Estimates for ideal, clean interfaces

With surrogate r²SCAN+rVV10, we obtain for I4/mmm TiAl3(001) on Fd-3m PrPt2(100) a separation work of 3.85 J m⁻². Calculations on monoclinic Bi₂Se₃O₁₀(100) with an α-Pt₂Si(101) overlayer with surrogate r²SCAN+rVV10 (remark: this method failed a lab check: work of separation) yield a separation work of 0.56 J m⁻². With surrogate r²SCAN+rVV10, we obtain for Pm-3m NbRh3(100) on R-3m LiCoO2(10-14) (remark: this method failed a lab check: work of separation) a separation work of 3.42 J m⁻². Calculations on tetragonal praseodymium oxychloride (001) with an A15 trichromium silicide (100) overlayer with surrogate r²SCAN+rVV10 (remark: this method failed a lab check: work of separation) yield a separation work of 0.68 J m⁻². With surrogate r²SCAN+rVV10, we obtain for Ni(001) on NiGe(210) (MnP structure) (remark: this method has passed no lab check, and failed one on pairs that react) an ideal work of separation (W_sep) of 3.32 J m⁻². Calculations on hexagonal Hf₅Ge₃(101̄0) with a tetragonal titanium trialuminide (112) overlayer with surrogate r²SCAN+rVV10 yield a separation work of 3.53 J m⁻². With surrogate r²SCAN+rVV10, we obtain for CsCl-type SmRh(100) with a fcc platinum(100) overlayer a separation work of 4.61 J m⁻². Calculations on cubic scandium monoselenide (100) with a hexagonal nickel antimonide (101̄1) overlayer with surrogate r²SCAN+rVV10 yield a separation work of 1.76 J m⁻². Calculations on Fm-3m ScSb(100) on I4/mmm SrGa4(101) with surrogate r²SCAN+rVV10 yield a separation work of 1.05 J m⁻². Calculations on tetragonal zirconium trialuminide (001) with an orthorhombic ZrPtGe(101) overlayer with surrogate r²SCAN+rVV10 yield a separation work of 3.27 J m⁻². Calculations on trigonal lanthanum oxide (0001) with a monoclinic Ni₃Sn₄(100) overlayer with surrogate r²SCAN+rVV10 (remark: this method failed a lab check: work of separation) yield a separation work of 1.32 J m⁻². Calculations on Im-3m W(110) on Fm-3m PmPo(100) with surrogate r²SCAN+rVV10 yield a separation work of 2.33 J m⁻². With surrogate r²SCAN+rVV10, we obtain for cubic barium stannate (110) with a monoclinic magnesium tungstate (110) overlayer a separation work of 1.51 J m⁻². With surrogate r²SCAN+rVV10, we obtain for P-6m2 NbN(10-10) on Fm-3m SrSe(100) (remark: this method failed a lab check: work of separation) a separation work of 0.69 J m⁻². With surrogate r²SCAN+rVV10, we obtain for body-centered tetragonal indium(110) with an orthorhombic Fe₃Al₂Si₄(021) overlayer a separation work of 1.79 J m⁻². With surrogate r²SCAN+rVV10, we obtain for tetragonal scandium vanadate (100) with a fcc nickel(110) overlayer (remark: this method failed a lab check: work of separation) a separation work of 1.32 J m⁻².